Machine-learning estimates, not calculations

HfH2(101) with a PtSi(011) overlayer was studied in estimated r2SCAN+rVV10, where its work of separation equals 2.52 J m⁻².

body-centered cubic W(110) with a GdSb(100) overlayer was studied in estimated r2SCAN+rVV10, where its work of separation equals 3.11 J m⁻².

PbTe(100) with a NiTe2(0001) overlayer was studied in estimated r2SCAN+rVV10 (remark: this method failed a lab check: work of separation), where its work of separation equals 0.44 J m⁻².

Within estimated r2SCAN+rVV10, Y4C5(100) with a ZrGe2(010) overlayer is found to have a work of separation of 2.03 J m⁻².

Within estimated r2SCAN+rVV10, NiTiO3(10-11) with a HfC(100) overlayer (remark: this method failed a lab check: work of separation) is found to have a work of separation of 1.46 J m⁻².

MnF2(100) with a NaBr(110) overlayer was studied in estimated r2SCAN+rVV10, where its work of separation equals 0.38 J m⁻².

P63/mmc La(0001) on Fm-3m Au(100) was studied in estimated r2SCAN+rVV10, where its work of separation equals 3.21 J m⁻².

Within estimated r2SCAN+rVV10, wurtzite CuI(10-10) with a Fe3Al(100) overlayer (remark: this method failed a lab check: work of separation) is found to have a work of separation of 1.91 J m⁻².